Values estimated by a neural network (not calculations).

ML-r2SCAN gives Sc2IF5 [Pbam] a hole mass of 1.51 m0.
ML-r2SCAN+U+rVV10 predicts that NaF2·2H2O [C2/m] has a hole mass of 8.6 m0.
ML-r2SCAN gives KSc5S8 [C2/c] a hole mass of 0.91 m0.
ML-HSE06 with spin-orbit coupling where it matters, averaged at 300 K, over all directions gives Na2NiO3 [R-3] a ⟨mh*⟩ (HSE06) of 5.0 m0.